Machine-learning estimates, not calculations

| Formula | Symmetry | Case | Theory | Migration barrier [eV] |
|---|---|---|---|---|
| SiC | No. 186 | lithium–vacancy pair moving on the carbon sublattice, 4H, charge state +1 | surrogate r2SCAN | 4.33 |